| Formula | Space group | Method | Remark | ω_max(Γ) [cm-1] |
|---|---|---|---|---|
| gadolinium zirconate (Gd2Zr2O7) | Ama2 | ML-DFT (r2SCAN) | without LO-TO splitting | 752 |
| FrCa3LaH10 | P2_1 | ML-DFT (r2SCAN) | without LO-TO splitting | 1288 |